* (100)-oriented RuSnSe surface (#4), from the bulk band edges: ML-HSE06 hybrid DFT valence band maximum below the vacuum level 5.0 eV
* β-Al0.5In0.25Ga1.25O3/β-Al1.5In0.25Ga0.25O3 interface, strained to β-Al0.5Ga1.5O3 (010): an ML model of a dielectric-dependent hybrid with spin–orbit coupling (remark: this method failed a lab check) CBO (β-Al1.5In0.25Ga0.25O3 relative to β-Al0.5In0.25Ga1.25O3) 0.8 eV